# Approximate values from a learned model for known or invented materials (not simulated directly)

the TiS$_{2}$–ML PdS$_{2}$ interface was studied in ML-r2SCAN+rVV10, where its unrelaxed W$_{sep}$ equals 0.3 J m-2.
melt-quenched amorphous Hf$_{23}$W$_{9}$Y$_{4}$O$_{33.9}$N$_{30.1}$ was studied in ML-r2SCAN+rVV10 (remark: a learned potential made the glass), where its mass density ρ$_{m}$ equals 8.9 g/cm3.
Tc$_{9}$Co$_{2}$Fe$_{39}$Ga$_{3}$Y (P4/nmm, No. 129) was studied in ML-r2SCAN (remark: without LO-TO splitting), where its ω$_{max}$(Γ) equals 335 cm-1.
melt-quenched amorphous Si$_{26.3}$Zr$_{7.9}$Ca$_{1.8}$O$_{51.9}$N$_{12.2}$ was studied in ML-r2SCAN with HSE06's shift (remark: a learned potential made the glass; this method failed a lab check), where its estimated Tauc-plot optical bandgap equals 4.5 eV.
Within ML-r2SCAN+rVV10 with HSE06 band edges, F-43m ZnSe(100) on P42/nmc HfO2(100) is found to have a valence band discontinuity ΔE$_{v}$ (positive if higher in ZnSe) of 2.8 eV.
Mg$_{5}$Pd$_{2}$Sr (Immm, No. 71) was studied in ML-r2SCAN, where its bulk modulus B$_{0}$ equals 47 GPa.
Al$_{i}$ migration in Al$_{12}$Mn (Im$\bar{3}$, No. 204) (path: the easiest) was studied in ML-r2SCAN on a learned potential's paths, where its migration energy ΔE$_{m}$ equals 0.5 eV.
Within ML-r2SCAN, a TiCa gate electrode on a-ZrO$_{2}$ (remark: a learned potential made the glass) is found to have a rigid work of separation of 3.7 J m-2.
Within ML-r2SCAN, amorphous Sb80Al20 oxynitride with 22% N (remark: a learned potential made the glass) is found to have an estimated E$_{g}$ (with band tails) of 2.2 eV.
Ni$_{5}$CuCs$_{2}$Se$_{8}$ (P6/mmm, No. 191) was studied in ML-r2SCAN, where its shear modulus G equals 14 GPa.
Mo$_{2}$VGe$_{2}$ (P4/mbm, No. 127) was studied in ML-r2SCAN, where its bulk modulus B$_{0}$ equals 190 GPa.
Within ML-r2SCAN, Sr2Ca2SmGe4Pd4 (Pmmm) is found to have a Drude plasma energy ħΩ_p of 3.3 eV.
Within ML-HSE06, Rb$_{3}$Te$_{2}$I$_{9}$ (Imm2, No. 44) is found to have an estimated band-gap energy of 1.5 eV.
Within ML-r2SCAN+rVV10 with HSE06 band edges, the VSe$_{2}$–ML α-In$_{2}$Se$_{3}$ (tetrahedral In down) interface (remark: this method failed a lab check) is found to have an n-type Schottky barrier of 1.1 eV.
melt-quenched amorphous zirconium-tantalum-silicon-boron (19 at.% Zr, 7 at.% Ta, 58 at.% Si and 16 at.% B) was studied in ML-r2SCAN (remark: a learned potential made the glass), where its mass density ρ$_{m}$ equals 5.6 g/cm3.
hexagonal K$_{3}$P(0001) with a hexagonal Co(10$\bar{1}$1) overlayer was studied in ML-r2SCAN+rVV10 with HSE06 band edges (remark: this method failed a lab check), where its n-type Schottky barrier equals 0.0 eV.
melt-quenched amorphous La-doped SiO$_{2}$ (9 cation % La) was studied in ML-HSE06 (remark: a learned potential made the glass), where its estimated E$_{g}$ (with band tails) equals 6.1 eV.
Within ML-RPBE, a (1 0 0) slab of Al$_{2}$Lu$_{6}$C (Fm$\bar{3}$m, No. 225) is found to have a RPBE ΔE$_{ads}$(*O) of -3.5 eV.
GaSb/In0.125Al0.875As0.1875Sb0.8125 on InP(110) was studied in ML-HSE06 + spin-orbit coupling (remark: this method failed a lab check), where its valence band discontinuity ΔE$_{v}$ (positive if higher in GaSb) equals 0.5 eV.
Within ML-r2SCAN+rVV10, melt-quenched amorphous silicon-tellurium-selenium (16 at.% Si, 42 at.% Te and 42 at.% Se) (remark: a learned potential made the glass) is found to have a formation energy E$_{f}$ of -0.1 eV per atom.
Within ML-HSE06 + spin-orbit coupling, In0.8125Ga0.1875As/In0.25Al0.75As0.1875Sb0.8125 on In0.375Al0.625As(001) (remark: this method failed a lab check) is found to have a conduction band discontinuity ΔE$_{c}$ (positive if higher in In$_{0.25}$Al$_{0.75}$As$_{0.1875}$Sb$_{0.8125}$) of 0.9 eV.
trigonal CaMg$_{2}$As$_{2}$(0001) with a hexagonal CrSb(10$\bar{1}$1) overlayer was studied in ML-r2SCAN+rVV10 with HSE06 band edges (remark: this method failed a lab check), where its n-type Schottky barrier equals 0.9 eV.
Within ML-r2SCAN+rVV10, a (0 1 1) slab of C$_{2}$H$_{2}$N$_{4}$O$_{12}$ (P2$_{1}$/c, No. 14) is found to have an ionization potential of 8.3 eV.
Within ML-r2SCAN, Ca$_{3}$Cd$_{2}$O$_{5}$ (P4/mmm, No. 123) is found to have a formation energy of -2.4 eV per atom.
A (10$\bar{1}$2) slab of NiCo$_{3}$Mn$_{2}$Si$_{3}$ (P6$_{3}$/mcm, No. 193) was studied in ML-r2SCAN, where its work function equals 4.6 eV.
Within ML-r2SCAN+rVV10 with HSE06 band edges, R-3m NaTmS2(10-14) on P63mc PbI2(0001) (remark: 4f levels left out) is found to have a valence band discontinuity ΔE$_{v}$ (positive if higher in NaTmS$_{2}$) of 0.9 eV.
a crystalline Ir$_{3}$W gate electrode on a-Al$_{2}$O$_{3}$ was studied in ML-r2SCAN (remark: a learned potential made the glass), where its rigid work of separation equals 2.0 J m-2.
MgCdGe$_{2}$N$_{4}$ (I$\bar{4}$, No. 82) was studied in ML-HSE06, where its estimated band-gap energy equals 2.9 eV.
LiScBa$_{2}$O$_{6}$ (Fm$\bar{3}$m, No. 225) was studied in ML-HSE06, where its estimated band-gap energy equals 0.1 eV.
Mn on Ga's site in Ca3TlGaN4 (C2/c) was studied in ML-HSE06 (remark: further charges may be stable), where its (-/0) thermodynamic transition level above the valence band edge equals 1.4 eV.
Within ML-r2SCAN+rVV10, amorphous Pb54Bi46 oxide (remark: a learned potential made the glass) is found to have a mass density ρ$_{m}$ of 8.2 g/cm3.
Within ML-r2SCAN with HSE06 band edges, YRh5 on β-Ga2O3(100) (remark: this method failed a lab check) is found to have an n-type Schottky barrier of 0.3 eV.